Estimated by a model fitted to DFT

We ran estimated r2SCAN+rVV10 on CoAl(110) on VB(111) (CrB structure) (remark: this method has passed no lab check, and failed one on pairs that react) and found that its interface separation energy is 4.55 J m-2.
When a film of tetragonal TaTe4(100) on monoclinic TaSe3(10-2) is calculated with estimated r2SCAN+rVV10, the work of separation per unit area is 0.28 J m-2.
When a film of monoclinic TiO(20-1) on cubic TaN(100) is calculated with estimated r2SCAN+rVV10, the work of separation per unit area is 1.78 J m-2.
We ran estimated r2SCAN+rVV10 on a film of orthorhombic TiSi(110) on cubic MgAg(110) and found that its work of separation per unit area is 1.77 J m-2.
When Fm-3m VN(100) on Pnnm CuSe2(101) is calculated with estimated r2SCAN+rVV10, the work of separation per unit area is 1.22 J m-2.
When Ca(111) in contact with YB-terminated aluminium diboride-type YB2(11−21) is calculated with estimated r2SCAN+rVV10 (remark: this method has passed no lab check, and failed one on pairs that react), the interface separation energy is 1.93 J m-2.
When a film of tetragonal FeNi(101) on hexagonal MoC(11-20) is calculated with estimated r2SCAN+rVV10, the work of separation per unit area is 4.28 J m-2.
We ran estimated r2SCAN+rVV10 on a film of fcc Pd(100) on orthorhombic BaTiO3(010) (remark: this method failed a lab check: work of separation) and found that its work of separation per unit area is 1.28 J m-2.